amorphous Al64Hf21Si15 oxynitride with 28% N / ML-DFT-r2SCAN (remark: a learned potential made the glass) / ε(0) 11.1
amorphous Ga41Sn32Zn27 oxide / ML-DFT-r2SCAN (remark: a learned potential made the glass) / ε(0) 13.4
amorphous Si₀.₇₆Zr₀.₁₄Ti₀.₀₇B₀.₀₃O₁.₉₈ / ML-DFT-r2SCAN (remark: a learned potential made the glass) / ε(0) 5.35
amorphous aluminum hafnium oxynitride (Hf/(Al+Hf) = 0.44, N/(N+O) = 0.14) / ML-DFT-r2SCAN (remark: a learned potential made the glass) / ε(0) 14.1
amorphous Hf82Mg11Sr7 oxynitride with 6% N / ML-DFT-r2SCAN (remark: a learned potential made the glass) / ε(0) 18.5
amorphous Sn₀.₇₉Si₀.₁₆W₀.₀₅O₂.₀₅ / ML-DFT-r2SCAN (remark: a learned potential made the glass) / ε(0) 12.9
amorphous Sb60Zn30Ga10 oxide / ML-DFT-r2SCAN (remark: a learned potential made the glass) / ε(0) 14.3
amorphous P₀.₈₈Ca₀.₁₂O₂.₃₂ / ML-DFT-r2SCAN (remark: a learned potential made the glass) / ε(0) 5.50
amorphous Ge4Se37Te59 / ML-DFT-r2SCAN (remark: a learned potential made the glass) / ε(0) 26.6
amorphous Ta42Ir26Ti22Nb10 oxide / ML-DFT-r2SCAN (remark: a learned potential made the glass) / ε(0) 20.1
amorphous aluminum lanthanum strontium oxynitride (La/(Al+La+Sr) = 0.12, Sr/(Al+La+Sr) = 0.09, N/(N+O) = 0.71) / ML-DFT-r2SCAN (remark: a learned potential made the glass) / ε(0) 12.8
amorphous B₀.₆₆N₀.₃₄ (2.535 g/cc) / ML-DFT-r2SCAN (remark: a learned potential made the glass) / ε(0) 10.7